Machine-learning estimates for possibly hypothetical materials (not calculations).

Within ML-r2SCAN+rVV10 shifted to the HSE06 gap, N16H19InS2 [R-3m] is found to have a refractive index at long wavelengths of 1.75.

Sc3O4Br [Cmcm] was studied in ML-r2SCAN shifted to the HSE06 gap+SOC, where its refractive index at long wavelengths equals 1.94.

RbLaS2 [R-3m] was studied in ML-r2SCAN+rVV10 shifted to the HSE06 gap, where its refractive index at long wavelengths equals 2.11.

Within ML-r2SCAN+rVV10 shifted to the HSE06 gap, AlP6N11 [C2/m] is found to have a refractive index at long wavelengths of 2.01.